{"formula": "monoclinic NaLiGe₂S₅", "sg": "P2₁/c", "xc": "ML-r²SCAN", "remark": "without LO-TO splitting", "top zone-centre optical mode [cm-1]": 466}
{"formula": "SrAlTaO5", "sg": "P21", "xc": "ML-r²SCAN", "remark": "without LO-TO splitting", "top zone-centre optical mode [cm-1]": 932}
{"formula": "orthorhombic Li₂CdSiS₄", "sg": "Amm2", "xc": "ML-r²SCAN", "remark": "without LO-TO splitting", "top zone-centre optical mode [cm-1]": 540}
{"formula": "monoclinic SiTiS₄", "sg": "P2/m", "xc": "ML-r2SCAN+rVV10", "remark": "without LO-TO splitting", "top zone-centre optical mode [cm-1]": 465}
{"formula": "hexagonal La₃GaCrS₇", "sg": "P6₃", "xc": "ML-HSE06+D3", "remark": "without LO-TO splitting", "top zone-centre optical mode [cm-1]": 399}
{"formula": "Na2FeF7", "sg": "C2/c", "xc": "ML-r²SCAN", "remark": "without LO-TO splitting", "top zone-centre optical mode [cm-1]": 669}
{"formula": "monoclinic K₃PaCd₉Hg₃Se₂₈", "sg": "Cc", "xc": "ML-r2SCAN+rVV10", "remark": "without LO-TO splitting", "top zone-centre optical mode [cm-1]": 268}
{"formula": "La3PO3", "sg": "C2/m", "xc": "ML-r²SCAN", "remark": "without LO-TO splitting", "top zone-centre optical mode [cm-1]": 504}
{"formula": "rhombohedral Fe₂VAl", "sg": "R3m", "xc": "ML-r²SCAN", "remark": "without LO-TO splitting", "top zone-centre optical mode [cm-1]": 400}
{"formula": "trigonal K₂ZrAs₂O₆", "sg": "P-3m1", "xc": "ML-r2SCANh", "remark": "without LO-TO splitting", "top zone-centre optical mode [cm-1]": 873}
{"formula": "Ba2Cd3Sn3As3P5", "sg": "P-31m", "xc": "ML-r²SCAN", "remark": "without LO-TO splitting", "top zone-centre optical mode [cm-1]": 330}
{"formula": "tetragonal Sb₂O(SO₃)", "sg": "I4/mmm", "xc": "ML-r²SCAN", "remark": "without LO-TO splitting", "top zone-centre optical mode [cm-1]": 825}
{"formula": "monoclinic TcAg₃W₂F₁₅", "sg": "C2/c", "xc": "ML-r²SCAN", "remark": "without LO-TO splitting", "top zone-centre optical mode [cm-1]": 670}
{"formula": "orthorhombic BaLaAuTeSe₂", "sg": "Cmcm", "xc": "ML-r2SCAN+rVV10", "remark": "without LO-TO splitting", "top zone-centre optical mode [cm-1]": 166}
{"formula": "cubic Zr₃Ni₃As₄", "sg": "I-43d", "xc": "ML-r2SCANh", "remark": "without LO-TO splitting", "top zone-centre optical mode [cm-1]": 294}
{"formula": "tetragonal TiReF₈", "sg": "P4/nmm", "xc": "ML-r²SCAN", "remark": "without LO-TO splitting", "top zone-centre optical mode [cm-1]": 758}